1. orthorhombic ordered K₁.₂Rb₀.₈Li₂SnTe₄ (Cmcm): ML-HSE06 predicted bandgap 1.74 eV
2. orthorhombic CuGeSiO₅(110) slab (Pnnm): ML-r2SCAN surface energy per unit area 0.58 J/m^2
3. rhombohedral TiSeS (R3m): ML-r²SCAN+rVV10 predicted bandgap 0.00 eV
4. orthorhombic CaCuO₂ (Cmcm): ML-HSE06 ε_inf 4.27
5. tetragonal Sr₃SiO₅(100) on top of 6H SiC(0001)B: ML-r²SCAN+rVV10 with HSE06 band edges valence band offset ΔEv (positive if lower in SiC) -1.63 eV
6. trigonal Ti₄SrGaS₂ (P3̄m1): ML-r2SCAN plasma energy ħω_p 2.73 eV
7. triclinic Y₃BiO₆ (P1̄): ML-HSE06 formation energy from the elements -3.04 eV/atom
8. Fm-3m CdF2(111) on P-1 Mg2V2O7(001): ML-r²SCAN+rVV10 with HSE06 band edges valence band offset ΔEv (positive if lower in Mg₂V₂O₇) -1.46 eV
9. Pm-3m LuMg(110) on R-3m KLaO2(0001), fit 4: ML-r²SCAN+rVV10 with HSE06 band edges (remark: this method failed a lab check) n-type barrier height 4.44 eV
10. Zr6V3O2 (C2/m), O migration by the interstitial mechanism, path: the easiest: ML-r²SCAN on a learned potential's paths migration energy 1.91 eV
11. amorphous Ga19Se81: ML-r²SCAN+D3 (remark: a learned potential made the glass) E_form -0.20 eV/atom
12. triclinic C₁₄H₂₀N₂O (P1̄): ML-r2SCAN high-frequency dielectric constant ε∞ (r2SCAN) 2.70
13. SrRh2O4 (P4/mbm), (110) surface: ML-r2SCAN surface energy per unit area 1.36 J/m^2
14. triclinic Ba₂InAg₂Ge₂ (P1̄): ML-r2SCAN formation energy from the elements -0.46 eV/atom
15. tetragonal Ni₅AlSi(001) slab (P4/mmm): ML-PBEsol surface energy per unit area 2.44 J/m^2
16. pyrope (Mg₃Al₂Si₃O₁₂), H interstitial defect (Hᵢ): an ML model of the study of a defect (r²SCAN, against HSE06's band edges) (remark: further charges may be stable) ΔHf of the defect at EF = E_VBM + Eg/2 in its most favorable growth limit 1.52 eV
17. amorphous 64.7SiO₂-17.6Bi₂O₃-17.6WO₃ (mol%): ML-r²SCAN+rVV10 (remark: a learned potential made the glass) tensile modulus 49.1 GPa
18. cubic MgSe(100) on top of cubic Ba₂MgWO₆(100): ML-r²SCAN+rVV10 with HSE06 band edges valence band offset ΔEv (positive if lower in Ba₂MgWO₆) 2.60 eV
19. rhombohedral Sm₉Ta₃Cu₆B₄O₃₀ (R32): ML-r²SCAN+U elastic shear modulus 40.3 GPa
20. trigonal KNiRhF₆ (P312): ML-r2SCAN hole effective mass mp* 30.9 m₀
21. triclinic NiAl₂S₄ (P1), native Ni interstitial (Niᵢ): ML-r²SCAN+rVV10 with HSE06 band edges (remark: further charges may be stable) transition level ε(1+/0) measured from the VBM 1.29 eV
22. Co₂₇Fe₃₅B₃₂Ta₆ metallic glass: ML-r2SCAN (remark: a learned potential made the glass; the modulus is about 15% above a fully relaxed glass's) tensile modulus 209 GPa
23. LiIn14GaGe7Te9 (P-1), (1-22) surface, from the bulk band edges: ML-r²SCAN+rVV10 VBM depth below vacuum 4.91 eV
24. BiYTe3 (Pnma): ML-r2SCAN B0 24.6 GPa
25. triclinic YPSe₃S (P1̄), Ca substituting for Y (Ca_Y), growth conditions most conducive to defect formation: ML-r²SCAN+rVV10 with HSE06 band edges (remark: further charges may be stable) formation energy with the Fermi level at midgap 0.69 eV
26. orthorhombic Cs₂P₂S₆ (Immm): ML-r²SCAN and r²SCAN+rVV10 static dielectric constant κ 5.58
27. triclinic Si₉H₁₁FN₆O₂ (P1̄): ML-r²SCAN+rVV10 electron effective mass 2.26 m₀
28. rhombohedral RbHoSe₂(101̄1) on top of trigonal InSiTe₃(0001): ML-r²SCAN+rVV10 with HSE06 band edges (remark: 4f levels left out) valence band offset ΔEv (positive if lower in InSiTe₃) 0.08 eV
29. monoclinic Ag₂ZrSeS₂ (C2/m): ML-r2SCAN hole effective mass mp* 0.75 m₀
30. orthorhombic ScAgTe₂ (Pmc2₁), Zr substituting for Sc (Zr_Sc): ML-DD-RSH-CAM (remark: further charges may be stable) transition level ε(1+/0) measured from the VBM 0.87 eV
31. marcasite-type CuSe₂(010)/cubic TaIr₃(111): ML-r²SCAN+rVV10 (remark: this method failed a lab check) work of separation W_sep 2.73 J/m^2
32. orthorhombic Na₂TiO₃ (Pca2₁), sodium–titanium anti-site defect pair, charge: 0: ML-r2SCAN defect formation energy E_form of a closely spaced antisite pair 2.21 eV